{"compound": "Hf10AuIn7", "space_group": "P-31m", "method": "ML-r2SCAN", "reflectance (633 nm) [%]": 50.7}
{"compound": "Tm6ZnP2", "space_group": "P-62m", "method": "ML-r2SCAN", "reflectance (633 nm) [%]": 49.2}
{"compound": "CoRh2Ga4", "space_group": "I4/mmm", "method": "ML-r2SCAN", "reflectance (633 nm) [%]": 55.7}
{"compound": "InRhPtCu", "space_group": "F-43m", "method": "ML-r2SCAN", "reflectance (633 nm) [%]": 56.8}